ML estimates (not calculations)

| Crystal | Space group | Method | ΔHf [eV/atom] |
|---|---|---|---|
| IrCrVSi | F-43m | ML-r²SCAN | -0.49 |
| SnNi2Zr2Sb | Cmcm | ML-r²SCAN | -0.64 |
| Zn8Mn3Ca9Sr3Ba | P4mm | ML-r²SCAN | -0.12 |
| W6PdAlNb2Yb | Pnma | ML-r²SCAN | -0.08 |
| CuPt6Mn5 | Immm | ML-r²SCAN | -0.66 |
| Al2CuSe4 | I-42m | ML-r2SCAN+rVV10 | -0.71 |
| InCaO2 | P4/mmm | ML-r²SCAN | -2.20 |
| SrBa5P18 | Immm | ML-r²SCAN | -0.78 |